{"compound": "Ge0.23Se0.77 glass", "method": "ML-r²SCAN+rVV10", "remark": "a learned potential made the glass", "modulus of elasticity [GPa]": 12.8}
{"compound": "Ge0.19P0.2Te0.13Se0.48 glass", "method": "ML-r²SCAN+rVV10", "remark": "a learned potential made the glass", "modulus of elasticity [GPa]": 17.9}
{"compound": "amorphous Hf68N14H10O8 at 2.472 g/cm³", "method": "ML-r²SCAN+rVV10", "remark": "a learned potential made the glass", "modulus of elasticity [GPa]": 151}
{"compound": "Ga0.33Se0.67 glass", "method": "ML-r²SCAN+rVV10", "remark": "a learned potential made the glass", "modulus of elasticity [GPa]": 28.0}
{"compound": "W0.59Y0.35Ge0.06O2.415 glass", "method": "ML-r²SCAN+rVV10", "remark": "a learned potential made the glass", "modulus of elasticity [GPa]": 51.6}
{"compound": "Nb0.75In0.25O2.25 glass", "method": "ML-r²SCAN+rVV10", "remark": "a learned potential made the glass", "modulus of elasticity [GPa]": 75}
{"compound": "amorphous Al35Pb34Hf31 oxide", "method": "ML-r²SCAN+rVV10", "remark": "a learned potential made the glass", "modulus of elasticity [GPa]": 75}
{"compound": "Ta0.77C0.1O0.04H0.09 glass (ρ = 2.249 g/cm³)", "method": "ML-r²SCAN+rVV10", "remark": "a learned potential made the glass", "modulus of elasticity [GPa]": 186}
{"compound": "Sc0.56P0.44O1.94 glass", "method": "ML-r²SCAN+rVV10", "remark": "a learned potential made the glass", "modulus of elasticity [GPa]": 84}
{"compound": "amorphous Si80Zr11Fe9 oxide", "method": "ML-r²SCAN+rVV10", "remark": "a learned potential made the glass", "modulus of elasticity [GPa]": 66}
{"compound": "Al0.45W0.45La0.1O2.175 glass", "method": "ML-r²SCAN+rVV10", "remark": "a learned potential made the glass", "modulus of elasticity [GPa]": 59}
{"compound": "amorphous Ge21Se48S31", "method": "ML-r²SCAN+rVV10", "remark": "a learned potential made the glass", "modulus of elasticity [GPa]": 12.0}
{"compound": "Fe–Zr glass (80 at.% Fe and 20 at.% Zr)", "method": "ML-r²SCAN", "remark": "a learned potential made the glass; the modulus is about 15% above a fully relaxed glass's", "modulus of elasticity [GPa]": 121}
{"compound": "amorphous Cu96La4 oxide", "method": "ML-r²SCAN+rVV10", "remark": "a learned potential made the glass", "modulus of elasticity [GPa]": 72}
{"compound": "Si0.42Se0.47S0.11 glass", "method": "ML-r²SCAN+rVV10", "remark": "a learned potential made the glass", "modulus of elasticity [GPa]": 21.7}
{"compound": "SiAlBOxNy glass (Si:Al:B = 78:13:9, O:N = 59:41)", "method": "ML-r²SCAN+rVV10", "remark": "a learned potential made the glass", "modulus of elasticity [GPa]": 138}
{"compound": "amorphous W–Lu–O (18.9 at.% W, 9.7 at.% Lu and 71.3 at.% O)", "method": "ML-r²SCAN+rVV10", "remark": "a learned potential made the glass", "modulus of elasticity [GPa]": 47.9}
{"compound": "Nb0.61Y0.24Pd0.08Al0.07 glass", "method": "ML-r²SCAN", "remark": "a learned potential made the glass; the modulus is about 15% above a fully relaxed glass's", "modulus of elasticity [GPa]": 76}
{"compound": "TaYOxNy glass (Ta:Y = 78:22, O:N = 60:40)", "method": "ML-r²SCAN+rVV10", "remark": "a learned potential made the glass", "modulus of elasticity [GPa]": 129}
{"compound": "Ge0.43B0.35La0.22O1.715 glass", "method": "ML-r²SCAN+rVV10", "remark": "a learned potential made the glass", "modulus of elasticity [GPa]": 61}
{"compound": "Ta0.09Ga0.06Te0.85 glass", "method": "ML-r²SCAN+rVV10", "remark": "a learned potential made the glass", "modulus of elasticity [GPa]": 21.2}
{"compound": "amorphous In47Ga11Te42", "method": "ML-r²SCAN+rVV10", "remark": "a learned potential made the glass", "modulus of elasticity [GPa]": 33.5}
{"compound": "Co0.59Zr0.15Fe0.07B0.19 glass", "method": "ML-r²SCAN", "remark": "a learned potential made the glass; the modulus is about 15% above a fully relaxed glass's", "modulus of elasticity [GPa]": 160}
{"compound": "amorphous Ga39Te61", "method": "ML-r²SCAN+rVV10", "remark": "a learned potential made the glass", "modulus of elasticity [GPa]": 29.5}